Estimated by a model fitted to DFT

Within estimated HSE, a Ta substitutional on Zn complexed with the Zn self-interstitial in ZnO (zinc oxide) (remark: shallow levels aren't counted) is found to have a (4+/3+) thermodynamic transition level above the valence band edge of 1.3 eV. Cl on O's site next to Li on Al's site in alpha-Al2O3 (R-3c) was studied in ML-predicted HSE (remark: shallow levels aren't counted), where its (2+/+) thermodynamic transition level above the valence band edge equals 0.52 eV. Within estimated HSE, a Te substitutional on O complexed with a Zn-on-Ga antisite in InGaZnO4 (IGZO) (P2/m) (alloy with ordered site occupancy) (remark: shallow levels aren't counted) is found to have a (0/-) thermodynamic transition level above the valence band edge of 1.75 eV. Within ML-predicted HSE, a La substitutional on Sr complexed with a W substitutional on Sr in tetragonal strontium titanate (remark: shallow levels aren't counted) is found to have a (2+/+) thermodynamic transition level above the valence band edge of 3.24 eV. Within surrogate HSE, substitutional K complexed with a Na interstitial defect in cubic diamond (carbon) (remark: shallow levels aren't counted) is found to have a (-/2-) thermodynamic transition level above the valence band edge of 3.21 eV. Within ML-estimated HSE, an Au substitutional on Ge complexed with a K interstitial defect in zinc-blende Si0.5Ge0.5 (alloy with ordered site occupancy) (remark: shallow levels aren't counted) is found to have a (-/2-) thermodynamic transition level above the valence band edge of 1.06 eV. Within ML-predicted HSE, Fe on Zr's site next to P on Si's site in ZrSiO4 (I41/amd) (remark: shallow levels aren't counted) is found to have a (+/0) thermodynamic transition level above the valence band edge of 0.98 eV. Within estimated HSE, a Si substitutional on N complexed with a missing N atom in GaN (gallium nitride) (remark: shallow levels aren't counted) is found to have a (3+/2+) thermodynamic transition level above the valence band edge of 0.11 eV. Within ML-HSE, a Mn substitutional on C complexed with a Cl interstitial defect in 4H-silicon carbide (remark: shallow levels aren't counted) is found to have a (0/2-) thermodynamic transition level above the valence band edge of 2.9 eV. Within surrogate HSE, a Mn substitutional on In complexed with a P substitutional on In in bixbyite indium oxide (Ia-3) (remark: shallow levels aren't counted) is found to have a (4+/3+) thermodynamic transition level above the valence band edge of 0.14 eV. Within surrogate HSE, S on O's site next to interstitial Li in alpha-quartz GeO2 (P3121) (remark: shallow levels aren't counted) is found to have a (2+/+) thermodynamic transition level above the valence band edge of 0.96 eV. Within surrogate HSE, a Mg substitutional on Ti complexed with a Si substitutional on O in anatase (titanium dioxide) (remark: shallow levels aren't counted) is found to have a (2+/0) thermodynamic transition level above the valence band edge of 3.26 eV. Substitutional vanadium complexed with a H interstitial defect in Si (silicon) was studied in surrogate HSE (remark: shallow levels aren't counted), where its (2+/+) thermodynamic transition level above the valence band edge equals 0.07 eV. Within ML-HSE, Mg on Hf's site next to a vacancy of Hf in HfZrO4 (Pc) (an ordered alloy) (remark: shallow levels aren't counted) is found to have a (0/-) thermodynamic transition level above the valence band edge of 1.41 eV. A Br substitutional on O complexed with a missing O atom in HfO2 (hafnium oxide) (Pca21) was studied in ML-HSE (remark: shallow levels aren't counted), where its (3+/2+) thermodynamic transition level above the valence band edge equals 3.8 eV. Be on Ga's site next to a vacancy of P in zinc-blende GaP (F-43m) was studied in ML-predicted HSE (remark: shallow levels aren't counted), where its (0/-) thermodynamic transition level above the valence band edge equals 1.66 eV. Within surrogate HSE, a S substitutional on O complexed with a missing Zr atom in baddeleyite (zirconia) (remark: shallow levels aren't counted) is found to have a (2+/2-) thermodynamic transition level above the valence band edge of 2.53 eV. Within ML-estimated HSE, a Hf substitutional on B complexed with an O substitutional on N in BN (boron nitride) (F-43m) (remark: shallow levels aren't counted) is found to have a (0/2-) thermodynamic transition level above the valence band edge of 5.23 eV. Mg on La's site next to P on O's site in rhombohedral LaAlO3 (R-3c) was studied in estimated HSE (remark: shallow levels aren't counted), where its (-/2-) thermodynamic transition level above the valence band edge equals 2.66 eV. A missing Si atom complexed with a K interstitial defect in alpha-quartz silica (P3221) was studied in ML-estimated HSE (remark: shallow levels aren't counted), where its (-/2-) thermodynamic transition level above the valence band edge equals 4.85 eV. A Cr interstitial defect complexed with a F interstitial defect in GaSb (gallium antimonide) was studied in estimated HSE (remark: shallow levels aren't counted), where its (0/-) thermodynamic transition level above the valence band edge equals 0.71 eV. A F substitutional on P complexed with a Ge substitutional on In in InP (indium phosphide) was studied in ML-HSE (remark: shallow levels aren't counted), where its (0/-) thermodynamic transition level above the valence band edge equals 1.3 eV. A Be substitutional on Si complexed with an O substitutional on N in beta-silicon nitride was studied in surrogate HSE (remark: shallow levels aren't counted), where its (-/3-) thermodynamic transition level above the valence band edge equals 5.64 eV. Within estimated HSE, a Mg substitutional on Zn complexed with a N interstitial defect in zinc-blende ZnS (F-43m) (remark: shallow levels aren't counted) is found to have a (2+/+) thermodynamic transition level above the valence band edge of 0.12 eV.